Properties predicted by machine learning

We ran ML-HSE06 on Na5AgGe2S7 [C2/c] and found that its ε$_{∞}$ is 4.17. We ran ML-r2SCAN+rVV10 with HSE06 band edges on tetragonal MnAl (101) on a cubic LiCl (100) substrate (remark: this method failed a lab check) and found that its barrier height Φ$_{Bn}$ is 3.72 eV.